According to ML-r2SCAN, NbTaMgZn3O9 (P3m1, trigonal) has an ε∞ (r2SCAN) of 4.58.